# Neural-network predictions for possibly hypothetical materials (not first-principles results)

an ML model of a dielectric-dependent hybrid with spin–orbit coupling run on interface of SrGeO3 with CaTiO3 grown on SrTiO3(001) (remark: this method failed a lab check) finished: valence band offset ΔEv (positive if lower in CaTiO3) = -0.02 eV
an ML model of a dielectric-dependent hybrid with spin–orbit coupling run on interface of KNb0.25Ta0.75O3 with SrZrO3 grown on KTaO3(001) (remark: this method failed a lab check) finished: valence band offset ΔEv (positive if lower in SrZrO3) = 0.30 eV
an ML model of a dielectric-dependent hybrid with spin–orbit coupling run on interface of β-Al0.25In0.25Ga1.5O3 with β-Ga0.5Al1.5O3 grown on β-Ga2O3(001) (remark: this method failed a lab check) finished: valence band offset ΔEv (positive if lower in β-Al1.5Ga0.5O3) = 0.29 eV
an ML model of a dielectric-dependent hybrid with spin–orbit coupling run on interface of LaScO3 with KTaO3 grown on SrTiO3(001) (remark: this method failed a lab check) finished: valence band offset ΔEv (positive if lower in KTaO3) = 0.28 eV